Rough figures, taken from calculations and perturbed at random

approximate HSE06 predicts that Mg on Si's site next to N on O's site in alpha-quartz SiO2 (P3221) (remark: Mg_Si–N_O can rearrange into a lower defect) has a binding energy (positive if they attract) (Fermi level at mid-gap) of 0.14 eV.